Rough figures, taken from calculations and perturbed at random.

For a system consisting of Ru migration by the interstitial mechanism in In2O3 (Ia-3, bixbyite, charge +2) (remark: At the highest saddle the closed shell isn't the lowest electronic state; If the spin changes on the way, to 2 unpaired electrons, the barrier in r2SCAN could be as low as 2.16 eV), the approximate HSE06 energy barrier for three-dimensional migration is 2.89 eV.
With exchange and correlation described by approximate r2SCAN+rVV10 with HSE06 band edges, the p-type SBH for Mn2Au (001) (I4/mmm) on top of WSe2 (0001) (P6_3/mmc) (remark: this method failed a lab check: a barrier's change between two metals on one substrate) is about 1.0 eV.
According to approximate r²SCAN, the Em (3D, upper bound) for As_i migration in HfZrO4 (HZO) (Pc, monoclinic, ordered ferroelectric, singly negative) equals about 2.1 eV.
For La on Hf's site next to N on O's site in HfSiO4 (I41/amd), approximate HSE06 gives the (-/2-) defect level above the top of the valence band as 3.38 eV.
For the In–Nb complex (In_Hf–Nb_Hf) in monoclinic hafnium oxide (P2_1/c, monoclinic), the (-/2-) defect level below the bottom of the conduction band expected from approximate HSE06 is about 0.80 eV.
Entry for the junction between GaSb0.1875As0.8125 and In0.0625Al0.875Ga0.0625As on a (001) GaAs substrate: approximate HSE06 with spin–orbit coupling CBM of the second layer relative to the first layer = about 0.4 eV.
System: the vacancy–vacancy complex (V_O–V_O) in A-type lanthanum oxide; functional: approximate HSE06; (3+/2+) defect level below the bottom of the conduction band: about 1.74 eV.
Question: For O vacancy in monoclinic ZrO2 (P21/c), what is the (0/-) defect level above the top of the valence band in approximate HSE06? Answer: 4.9 eV.
In the case of 6H-SiC (000-1) covered by VB (remark: this method failed its lab check), the n-type SBH from approximate r2SCAN with HSE06 band edges is 1.22 eV.
